Machine-learning estimates, not calculations

ML-estimated r2SCAN+rVV10 run on TiO2(101) (P42/mnm) grown on ScBO3(10-11) finished: work of separation W_sep = 1.04 J m-2
ML-estimated r2SCAN+rVV10 run on I-4 Ti3Ge(101) on P-421c Pd4Se(100) finished: work of separation W_sep = 4.62 J m-2
ML-estimated r2SCAN+rVV10 run on MoSi2(001) grown on RuSi(100) (remark: this method failed a lab check: work of separation) finished: work of separation W_sep = 4.21 J m-2
ML-estimated r2SCAN+rVV10 run on Ce(111)/baddeleyite-structured HfO2(111) interface (remark: this method failed a lab check: a work of adhesion's change between two substrates) finished: work of separation W_sep = 1.85 J m-2
ML-estimated r2SCAN+rVV10 run on Fm-3m Ag(100) on I41md TaAs(103) finished: work of separation W_sep = 1.62 J m-2
ML-estimated r2SCAN+rVV10 run on GdSb(100) grown on BaAl2Te4(100) (remark: this method failed a lab check: work of separation) finished: work of separation W_sep = 0.44 J m-2
ML-estimated r2SCAN+rVV10 run on Co2B(101) grown on Bi2O2Se(101) (remark: this method failed a lab check: work of separation) finished: work of separation W_sep = 1.27 J m-2
ML-estimated r2SCAN+rVV10 run on IrO2(101) grown on Nb2Se(001) finished: work of separation W_sep = 2.3 J m-2
ML-estimated r2SCAN+rVV10 run on ScSi(010) grown on LaZn(110) finished: work of separation W_sep = 1.75 J m-2
ML-estimated r2SCAN+rVV10 run on Ti3AlN(110) grown on YPt3(111) finished: work of separation W_sep = 4.2 J m-2
ML-estimated r2SCAN+rVV10 run on NbIr3(110) grown on Co2MnAl(100) finished: work of separation W_sep = 5.37 J m-2
ML-estimated r2SCAN+rVV10 run on Nb4N5(100) grown on CrO2(100) finished: work of separation W_sep = 2.42 J m-2